Compound & Space group & System & Theory & Remark & Result \\
\hline
Hg₅Te₄S & P3m1 & - & ML-r2SCAN+rVV10 & without LO-TO splitting & highest phonon wavenumber at q = 0 (without LO–TO splitting) 238 1/cm \\
Tl(0001)/ML Bi₂Se₃ contact & - & - & ML-r2SCAN+rVV10 with HSE06 band edges & this method failed a lab check & Schottky barrier to the conduction band -0.9 eV \\
TlAlSiS₃ & P2₁/m & missing Tl atom & ML-HSE06 & further charges may be stable & (0/-) defect level above the top of the valence band 0.0 eV \\
Be3BN3 & Pba2 & - & ML-HSE06 & - & predicted E_g 4.6 eV \\
Ce(001) on SrMoO4(001) (scheelite structure) & - & - & ML-r2SCAN+rVV10 with HSE06 band edges & - & Schottky barrier to the conduction band 0.5 eV \\
Hf6Al6Ge4Pt3 & Cmcm & - & ML-r2SCAN, quasi-harmonic to first order & - & r2SCAN-calculated average linear thermal expansivity at T = 300 K 10 10⁻⁶/K \\
CuZn(110) coating on NbB(111) & - & - & ML-r2SCAN+rVV10 & this method failed a lab check & work of separation 3.3 J/m^2 \\
NiSiO₃ (nickel metasilicate) & Pmma & - & ML-r2SCAN+U & - & CBM effective mass 8 m0 \\
crystalline Nb₃HfN₄ on top of a-HfO₂ & - & - & ML-r2SCAN & a learned potential made the glass; this method failed a lab check & gate electrode EWF 3.7 eV \\
melt-quenched amorphous Si₂₃.₉Ti₁₀.₃Y₃.₈O₃₇.₈N₂₄.₂ & - & - & an ML model of a learned potential & - & density (d) 3.3 g/cm3 \\
Sc4C2Se & R-3m & - & ML-PBEsol & - & G 50 GPa \\
P42/n Zr3Ge(100) on P63/mmc CaIn2P2(0001) & - & - & ML-r2SCAN+rVV10 with HSE06 band edges & this method failed a lab check & Schottky barrier to the conduction band 1.0 eV \\
ML WS₂ covered by a-Al₀.₅Zr₀.₅O₁.₅N₀.₁₇ & - & - & ML-r2SCAN with hybrid band edges & a learned potential made the glass; this method failed a lab check & conduction band offset E_c(insulator) − E_c(semiconductor) 1.5 eV \\
amorphous Si31Sb18Se24Te27 & - & - & an ML model of a learned potential & - & density (d) 4.2 g/cm3 \\
Ti₅VCo₄ & P4/mmm & neutral missing Co atom, Co-rich & ML-r2SCAN & - & formation energy E_f 1.8 eV \\
NbN(100)/ML WS₂ contact & - & - & ML-r2SCAN+rVV10 & - & work of separation without relaxation 1.0 J/m^2 \\
In(101) coating on Ca-terminated CaTiO₃(010) & - & - & ML-r2SCAN+rVV10 with HSE06 band edges & - & Schottky barrier to the conduction band 0.7 eV \\
Ba3Cd3P4 & Pm & (011) surface & ML-r2SCAN & - & surface energy γ 0.6 J/m^2 \\
C6H5AsF2S2 & P-1 & - & ML-r2SCAN+rVV10 & - & G 6 GPa \\
CoGeTe & Pbca & substitutional Sb on the Te site, defect formation energy minimized over growth conditions & ML-r2SCAN with HSE06 band edges & further charges may be stable & ΔH_f (E_F = E_VBM + E_g/2) 0.4 eV \\
Ti₂AlC/InAlP₂(001) interface & - & - & ML-r2SCAN & - & interfacial energy -0.2 J/m^2 \\
BeGe₂P₂ & P2 & neutral missing P atom, P-rich & ML-r2SCAN+rVV10 & - & formation energy E_f 2.6 eV \\
CdZn₂BeS₄(102) & I-42m & - & ML-r2SCAN+rVV10 & - & surface energy γ 0.7 J/m^2 \\
Pt₅Ga₃/In₂AsP(001) interface & - & - & ML-r2SCAN with HSE06 band edges & this method failed a lab check & Schottky barrier to the conduction band 0.0 eV \\
Sr₃BN₃ & P4/mmm & neutral missing Sr atom, Sr-rich & ML-r2SCAN & - & formation energy E_f 3.0 eV \\
MgGa₂SnP₄ & I-42m & - & ML-r2SCAN+rVV10 & without LO-TO splitting & highest phonon wavenumber at q = 0 (without LO–TO splitting) 389 1/cm \\
ZnGa₂TeS₃ & P2/m & temp. 300 K & ML-r2SCAN & - & monoisotopic lattice thermal conductivity 7 W/(m K) \\
ZrTiSb(10-10) & P-62m & - & ML-r2SCAN & - & work function φ 3.9 eV \\
AlZr₃N₅(2-1-12) & P-31m & - & ML-r2SCAN & - & IP 4.5 eV \\
Hf6AlFe4 & P3m1 & - & ML-r2SCAN & - & predicted E_g 0.0 eV \\
Pu2N2Se & P-3m1 & (11-20) surface & ML-r2SCAN & - & work function φ 3.8 eV \\
Tb₂Ni₂Sn(201) & P4/mbm & - & ML-r2SCAN & - & surface energy γ 1.2 J/m^2 \\